La₉AlSi₇C₂Br₅ [Pnma, No. 62]; ML-DFT-r2SCAN; intraband plasma frequency 1.47 eV
SrYNi6Sn4Pt [R-3m]; ML-DFT-r2SCAN; intraband plasma frequency 3.97 eV
Re₅Co [Cmmm, No. 65]; ML-DFT-r2SCAN; intraband plasma frequency 4.88 eV
Ta5Mo4 [I4/mmm]; ML-DFT-r2SCAN; intraband plasma frequency 6.40 eV
ScRu₄Si₃ [R3̄m, No. 166]; ML-DFT-r2SCAN; intraband plasma frequency 4.42 eV
CdIn₃Sn₂ [P4/mmm, No. 123]; ML-DFT-r2SCAN; intraband plasma frequency 8.57 eV
Ni3Pt [C2/m]; ML-DFT-r2SCAN; intraband plasma frequency 6.06 eV
FeRh₅Ga₄ [R3̄m, No. 166]; ML-DFT-r2SCAN; intraband plasma frequency 3.36 eV